- Mg2In9Ga (P4/mmm): ML-r2SCAN meta-GGA DOS at the Fermi level 0.391 per eV per atom
- Pt6TiB3 (P1): ML-r2SCAN meta-GGA DOS at the Fermi level 0.323 per eV per atom
- Fe4VSe2 (#136): ML-r2SCAN meta-GGA DOS at the Fermi level 0.551 per eV per atom
- GaMn6Sc5 (#71): ML-r2SCAN meta-GGA DOS at the Fermi level 0.81 per eV per atom